# Predictions of a model fitted to DFT for known or invented materials (not simulated directly)

ML-r2SCAN meta-GGA predicts that CaTi₁₁B₂₄ (R3̄m) has a modulus of elasticity in shear of 248 GPa.
ML-r2SCAN+rVV10 predicts that NaThTa4Bi2S16 (Pca21) has a modulus of elasticity in shear of 20.8 GPa.
ML-r2SCAN meta-GGA gives LaRh₆Sn₃Si (P6̄m2) a modulus of elasticity in shear of 71 GPa.
ML-r2SCAN+rVV10 predicts that Sr₃₁MgSe₃₂ (Pm3̄m) has a modulus of elasticity in shear of 29.4 GPa.
ML-r2SCAN+U+rVV10 gives Cs₄NaNi₂AgF₁₂ (P2₁/m) a modulus of elasticity in shear of 18.9 GPa.
ML-r2SCAN meta-GGA gives HfReO₄ (C2/m) a modulus of elasticity in shear of 106 GPa.
ML-r2SCAN meta-GGA gives SrCa₂Ce₂HfFe₃N₆ (P1̄) a modulus of elasticity in shear of 60 GPa.
ML-r2SCAN meta-GGA predicts that CuTa₁₄Se₇S₁₄ (R3̄) has a modulus of elasticity in shear of 48.9 GPa.